Estimates, from a fitted model

Table. ML-estimated elastic stiffness c_33 [gigapascals].
Fe₀.₁Ru₀.₉, 533
F2, 11.0
BiVO₃, 247
TmTePO₆, 148
Cd0.85P0.15, 78
BaIrI₆ (R3̄m), 39.1
Mg₀.₉₉Mn₀.₀₁H₂O₂, 48.8
Cs₆Mg₅Cl₁₆, 47.0